According to ML-r2SCAN, the (310) surface plane of PbMg38O39 [I4/m] (from the bulk band edges) has an ionization potential of 3.77 eV.
According to ML-HSE06, the (301) surface of Ca2TeF2 [Fmm2] (from the bulk band edges) has an ionization potential of 4.62 eV.
At the ML-HSE06 level, the (0001) surface plane of RbYTe2 [R-3m] (from the bulk band edges) shows an ionization potential of 1.86 eV.
According to ML-r2SCAN, the (001) surface plane of Na3VO2S2 [Pbca] (from the bulk band edges) has an ionization potential of 5.37 eV.